Machine-learning estimates for real and hypothetical materials

Calculations on Ba2SrCdTe4 (space group P2/m) with ML-r²SCAN+rVV10 yield an estimated SOC-corrected minimum direct gap of 1.37 eV.
Calculations on ordered LiGa<sub>0.5</sub>Al<sub>0.5</sub>S<sub>2</sub> (space group I-4) with ML-GW (G0W0 from r²SCAN) yield an estimated SOC-corrected minimum direct gap of 5.33 eV.
With ML-DFT-HSE06, we obtain for C<sub>6</sub>H<sub>10</sub>Cl<sub>4</sub>As<sub>2</sub>Pt (space group P2<sub>1</sub>/c) an estimated SOC-corrected minimum direct gap of 3.50 eV.
Calculations on RbThAgPo<sub>3</sub> (space group Cmcm) with ML-DFT-HSE06 yield an estimated SOC-corrected minimum direct gap of 1.07 eV.
Calculations on AuInS2 (space group R-3m) with ML-DFT-r2SCAN yield an estimated SOC-corrected minimum direct gap of 1.67 eV.
With ML-DFT-r2SCAN, we obtain for SiGeLi (space group Pca2<sub>1</sub>) an estimated SOC-corrected minimum direct gap of 0.86 eV.
With ML-r²SCAN+rVV10, we obtain for RbNaPbS2 (space group C2/m) an estimated SOC-corrected minimum direct gap of 1.92 eV.
With ML-r²SCAN+rVV10, we obtain for YSc3Se6 (space group P21/m) an estimated SOC-corrected minimum direct gap of 0.63 eV.
Calculations on RaPdTeO6 (space group P312) with ML-DFT-r2SCAN yield an estimated SOC-corrected minimum direct gap of 2.00 eV.
With ML-DFT-HSE06, we obtain for Cs<sub>2</sub>K<sub>3</sub>AtO<sub>6</sub> (space group C2/m) an estimated SOC-corrected minimum direct gap of 2.68 eV.
With ML-DFT-r2SCAN, we obtain for LaPr<sub>7</sub>Ta<sub>8</sub>O<sub>32</sub> (space group F222) (remark: 4f levels left out) an estimated SOC-corrected minimum direct gap of 4.50 eV.
With ML-DFT-r2SCAN, we obtain for LiBa<sub>2</sub>ReO<sub>6</sub> (space group Fm-3m) an estimated SOC-corrected minimum direct gap of 2.36 eV.
Calculations on K<sub>4</sub>In<sub>4</sub>Ge<sub>19</sub> (space group P-43n) with ML-DFT-r2SCAN yield an estimated SOC-corrected minimum direct gap of 0.52 eV.
With ML-r²SCAN+rVV10, we obtain for KPbCsCl<sub>6</sub> (space group P-31c) an estimated SOC-corrected minimum direct gap of 2.33 eV.
With ML-DFT-r2SCAN, we obtain for La2ZnTiO6 (space group R-3) an estimated SOC-corrected minimum direct gap of 3.55 eV.
With ML-r²SCAN+rVV10, we obtain for C<sub>10</sub>H<sub>16</sub>ClN<sub>2</sub>S<sub>4</sub>Sb (space group P-1) an estimated SOC-corrected minimum direct gap of 3.09 eV.